# Machine-learning estimates (not first-principles results)

Q: What does ML-DFT (r2SCAN) give for orthorhombic terbium manganese carbide Tb3MnC3 (space group No. 63)?
A: The cohesive energy is 5.98 eV/atom.

Q: What does ML-DFT (r2SCAN) give for tetragonal AlGe4Pt3 (space group No. 139)?
A: The sunlight absorbed by an opaque piece is 39.2 %.